{"formula": "MgPt2Zn2", "sg": "C2/m", "case": "(110) surface", "xc": "ML-r²SCAN", "electron work function [eV]": 4.1}
{"formula": "HfRhCu2", "sg": "I4/mmm", "case": "(101) surface", "xc": "ML-r2SCAN+rVV10", "electron work function [eV]": 4.3}